These calculated values have been blurred a little, so none is exact

[approximate r2SCAN] HfZrO4 (space group Pc), interstitially diffusing N, q = +3, ordered ferroelectric: migration energy (along [1 -1 0]) = 1.13 eV
[approximate r2SCAN] ZnS, Cl interstitial in charge state +1, zinc-blende: migration energy (in all three dimensions) = 1.08 eV
[approximate r2SCAN] monoclinic HfO2, S_O bound to a nearest-neighbour O vacancy in charge state +2: migration enthalpy (within the (1 0 0) plane) = 2.67 eV
[approximate HSE06] zinc-blende GaP, interstitial He atoms carrying total charge 0: diffusion barrier (in all three dimensions) = 1.22 eV
[approximate r2SCAN] HfSiO4 (space group I41/amd), Zn(i) carrying total charge +2, zircon-type: migration barrier (along [0 0 1]) = 0.18 eV
[approximate r2SCAN] wurtzite GaN, Pt on interstitial sites [0]: migration barrier (within the (0 0 1) plane) = 1.71 eV
[approximate r2SCAN] LiTaO3, Ni atom at an interstitial site in charge state 0, rhombohedral: long-range migration barrier (within the (0 0 1) plane) = 1.34 eV
[approximate HSE06] BAs (space group F-43m), Cl on interstitial sites with charge -1, zinc-blende: kinetic barrier to long-range diffusion (in all three dimensions) = 1.63 eV